Surrogate-model predictions

Compound  Space group  Case  Method  Remark  Result
beta-Ga2O3  -  Se_O-Co_i complex  ML-HSE06  shallow levels aren't counted  energy of the +4/+2 transition above the valence band top 0.91 eV
InGaZnO4  P2/m  substitutional indium on the oxygen sublattice paired with an oxygen atom at an interstitial site, an ordered alloy  ML-HSE06  -  fixed-charge binding energy (q = +1) 2.57 eV
α-Al2O3  -  Se interstitial carrying total charge +2  ML-predicted r2SCAN  -  migration energy 2.45 eV
β-Si3N4  -  Cr in interstitial configuration in the +3 charge state  surrogate r2SCAN  -  activation energy for migration 0.56 eV
Ti  -  Fe on the Ti site paired with a Ti vacancy, hcp  estimated r2SCAN  -  diffusion barrier 0.77 eV
α-quartz SiO2  -  magnesium substituting for silicon paired with a carbon interstitial  surrogate HSE06  shallow levels aren't counted  ε(+1/0) referenced to the valence band edge 3.01 eV
Si-I  -  Te on Si's site next to interstitial Be  ML-estimated HSE06  shallow levels aren't counted  thermodynamic +2/+1 level above the valence band 0.81 eV
alpha-SnO  P4/nmm  Zn on the Sn site beside F in place of one O atom  ML-predicted HSE06  -  binding energy (positive if they attract) (between neutral defects) 0.66 eV
bixbyite In2O3  Ia-3  Be on In's site next to interstitial Ni  ML-predicted HSE06  shallow levels aren't counted  transition level above valence band (+2/+1) 0.25 eV
Ge  Fd-3m  C interstitial [-2], diamond-cubic  ML-predicted r2SCAN  -  activation energy for migration 0.58 eV
cubic diamond (C)  -  complex of substitutional Cr on the C site and substitutional Sn on the C site at nearest-neighbour separation  ML-HSE06  shallow levels aren't counted  transition level above valence band (0/-1) 4.08 eV
wurtzite ZnO  -  Li on Zn's site next to Se on O's site  ML-predicted HSE06  -  E_B (neutral) 1.23 eV
4H-SiC  -  ruthenium at a carbon site next to interstitial cobalt  ML-estimated HSE06  shallow levels aren't counted  location of ε(+3/+2) above the valence band edge 1.02 eV
HfSiO4  I41/amd  interstitial carbon diffusion, zircon-type, charge 0  ML-predicted HSE06  -  long-range migration barrier 1.71 eV
monoclinic ZrO2  -  Ti_Zr-W_Zr complex  estimated HSE06  -  binding energy with pair and constituents neutral 0.16 eV
baddeleyite-type HfO2  -  1NN complex of the Fe_i defect with the Nb-on-Hf substitution  ML-HSE06  shallow levels aren't counted  transition level for -1/-2 relative to the VBM 5.55 eV
In0.5Ga0.5As, with In and Ga in alternate (001) planes (the real alloy is mostly random)  -  complex of a Te_As substitution and Zn replacing a Ga atom  ML-HSE06  -  binding energy (positive if they attract) (Te_As(+1) + Zn_Ga(-1) → Te_As–Zn_Ga(0)) 0.44 eV
SiGe, ordered as zinc blende (the real alloy is random)  -  interstitially diffusing Fe, q = +2  estimated r2SCAN  -  migration barrier 0.75 eV
MgO  Fm-3m  nearest-neighbor pair of Zn on the Mg site and a Lu atom occupying a Mg site  ML-HSE06  shallow levels aren't counted  +2/+1 charge-state transition energy above the VBM 0.53 eV
rhombohedral LaAlO3  -  In at a site normally held by Al paired with K at an interstitial site at nearest-neighbour distance  ML-predicted HSE06  -  binding energy of the pair in charge state +2 0.02 eV
zinc-blende GaAs  -  Te replacing an As atom next to W at a Ga site  ML-estimated HSE06  shallow levels aren't counted  transition level for +2/+1 relative to the VBM 0.63 eV
rutile GeO2  P42/mnm  B replacing a Ge atom paired with Hf at a Ge site  ML-predicted HSE06  -  equilibrium binding energy at the valence band's top 0.51 eV
bulk 2H-MoS2  -  Ga on Mo's site next to Nb on Mo's site  ML-predicted HSE06  shallow levels aren't counted  -1/-2 thermodynamic level (from VBM) 0.65 eV
wurtzite AlN  P63mc  Si substituting for Al in the first coordination shell of the Mn_Al substitutional defect  ML-HSE06  -  stabilization energy of the pair in Mn_Al(+2) + Si_Al(+1) → Mn_Al–Si_Al(+3) -1.09 eV
cuprite Cu2O  -  Si_Cu-Si_Cu pair  estimated HSE06  -  binding energy (attraction positive) for Si_Cu(0) + Si_Cu(0) → Si_Cu–Si_Cu(0) 0.72 eV
wurtzite BeO  -  B on the Be site paired with interstitial Ni  ML-HSE06  shallow levels aren't counted  position of the +3/+2 level above the VBM 2.07 eV
zinc-blende GaP  -  Se substituting for P next to Sn replacing a Ga atom  estimated HSE06  -  neutral-state association energy 0.06 eV
sinoite (Si2N2O)  -  C in place of one O atom paired with an extra, interstitial Na atom  ML-HSE06  -  reaction energy gain for C_O(0) + Na_i(+1) → C_O–Na_i(+1) 0.24 eV
ZnS  -  Ru interstitial, q = +1, zinc-blende  ML-estimated HSE06  -  diffusion barrier 0.86 eV
wurtzite GaN  -  interstitial N beside a Co_i interstitial  surrogate HSE06  -  binding energy evaluated at the valence band's top -0.77 eV
bulk hexagonal BN  -  Cu atom occupying a B site beside C substituting for N  ML-estimated HSE06  -  equilibrium binding energy at the conduction band's bottom -1.89 eV
ZnTe  -  vacancy-mediated Sn_Zn (V_Zn partner) [-2], zinc-blende  ML-r2SCAN  -  rate-limiting migration barrier 1.45 eV